Estimates for ideal, clean interfaces

According to surrogate r2SCAN+rVV10, the NaBr(110)/ZnAl2S4(110) interface has a work of separation per unit area of 0.33 J/m2.
At the surrogate r2SCAN+rVV10 level, the MoN(11-20)/SnSb2Te4(0001) interface (remark: this method failed a lab check: work of separation) shows a work of separation per unit area of 1.35 J/m2.
According to surrogate r2SCAN+rVV10, the Ta5Ge3(110)/BaI2(101) interface (remark: this method failed a lab check: work of separation) has a work of separation per unit area of 0.86 J/m2.
According to surrogate r2SCAN+rVV10, La(111) on top of Fe2P-structured Pd2Si(0001) (remark: this method has passed no lab check, and failed one on pairs that react) has an interface separation energy of 3.05 J/m2.
At the surrogate r2SCAN+rVV10 level, the LaZn(110)/Rb2S3(010) interface (remark: this method failed a lab check: work of separation) shows a work of separation per unit area of 2.46 J/m2.
At the surrogate r2SCAN+rVV10 level, the Nb3S4(10-10)/AgTaF6(110) interface (remark: this method failed a lab check: work of separation) shows a work of separation per unit area of 1.12 J/m2.
According to surrogate r2SCAN+rVV10, the NbSi2(10-10)/CaCN2(11-20) interface (remark: this method failed a lab check: work of separation) has a work of separation per unit area of 1.23 J/m2.
At the surrogate r2SCAN+rVV10 level, Pm-3m LaCd(110) on F-43m ZnSe(100) (remark: this method failed a lab check: work of separation) shows a work of separation per unit area of 1.54 J/m2.